A fitted model's guesses for known or invented materials (not calculations)

Calculations on diffusion of interstitial silver in Ag₂In₂SiS₆ in Cc, #9 (ion charge: 2, path: the easiest) with ML-r2SCAN on a learned potential's paths yield a migration barrier of 0.25 eV. With ML-r2SCAN, we obtain for SrAg₂BTe₄ in I222, #23 a plasma energy of 2.25 eV. With ML-r2SCAN+rVV10, we obtain for RuAl(110) on an OsO₂(101) substrate (remark: this method failed a lab check) a reversible work per unit area to separate the interface into two free surfaces of 2.99 J/m². With ML-r2SCAN, we obtain for Ta₁₁Ti₂CrPt(1 1 0) surface in Imm2, #44 a WF of 3.99 eV.